These calculated values have been blurred a little, so none is exact.

For reference, the approximate r2SCAN with HSE06 band edges hole barrier for the ScGa/AlGaAs2 (001) contact (remark: this method failed its lab check) is 0.5 eV.
With approximate r2SCAN with HSE06 band edges, the hole barrier for the Mo/Ge (111) contact (remark: this method failed a lab check: a barrier's change between two contacts on one III–V crystal; this method failed a lab check: a barrier's change between two nitrides or other such compounds on Si or Ge) is about 0.21 eV.
The approximate r2SCAN with HSE06 band edges number for the hole barrier of the HfN/InGaP2 (001) contact (remark: this method failed a lab check: a barrier's change between two contacts on one III–V crystal; this method failed a lab check: a barrier's change between two nitrides or other such compounds on Si or Ge) is about 0.63 eV.
Going by approximate r2SCAN with HSE06 band edges, the hole barrier for V5Si3 on Ga2AsSb(110) (remark: this method failed its lab check) should be about 0.39 eV.
Note that the approximate r2SCAN with HSE06 band edges hole barrier for crystalline Pt on amorphous HfO2 (remark: a learned potential made the glass; doubtful) is about 2.42 eV.
